Machine-learning estimates, not calculations

Crystal & Symmetry & Case & Theory & Remark & Result \\
\hline
hexagonal gallium(III) nitride & - & Ga-site As neighboring interstitial vanadium & ML-predicted HSE06 & shallow levels aren't counted & trap level E$_{t}$ − E$_{v}$ (−/0) 3.2 eV \\
β-Ga2O3 & - & substitutional Nb on the Ga site immediately neighbouring the Zr_Ga substitutional defect & ML-predicted HSE06 & - & energy gain upon Nb_Ga(+2) + Zr_Ga(+1) → Nb_Ga–Zr_Ga(+3) -0.58 eV \\
θ-Al2O3 & C2/m & Mn_Al-V_O pair & surrogate HSE06 & - & charge-conserving binding energy for Mn_Al(0) + v_O(+2) → Mn_Al–v_O(+2) 0.4 eV \\
monoclinic HfO2 & - & one N atom in an interstitial position next to a single Y atom replacing Hf & estimated HSE06 & shallow levels aren't counted & E_C − ε(-1/-2) 2.83 eV \\
4H-SiC & - & -2 state of Sn_C with a neighbouring V_C & ML-predicted r2SCAN & - & migration enthalpy 4.39 eV \\
zinc-blende GaAs & - & nearest-neighbor pair of a vacant As site and Sb on the Ga site & estimated HSE06 & - & binding energy of the -1 complex 1.88 eV \\
BN & P63/mmc & Ru_int(+2), hexagonal & ML-r2SCAN & - & hopping barrier for long-range diffusion 0.62 eV \\
Hf0.5Zr0.5O2 in hafnia's polar orthorhombic form, with Hf and Zr in alternate (001) planes & - & complex of a Zn_Zr substitution and a Li atom at an interstitial site & ML-HSE06 & shallow levels aren't counted & transition level for -1/-3 relative to the VBM 5.3 eV \\
β-Si3N4 & - & Ga replacing a Si atom next to substitutional Mn on the Si sublattice & surrogate HSE06 & shallow levels aren't counted & E(-1/-2) − E_VBM 2.74 eV \\
bixbyite In2O3 & Ia-3 & substitutional Be on the In site immediately neighbouring the Zn-on-In substitution & ML-HSE06 & - & binding energy for E_F pinned at the conduction band's bottom -0.28 eV \\
silicon & - & complex of an O_Si substitution and Zr replacing a Si atom & ML-predicted HSE06 & - & binding energy (positive if they attract) (Fermi level at the valence band's top) 1.3 eV \\
C & Fd-3m & strontium migration by the vacancy mechanism, diamond-cubic, on C's site, paired with a vacancy of C, charge -2 & estimated HSE06 & - & migration barrier 8.98 eV \\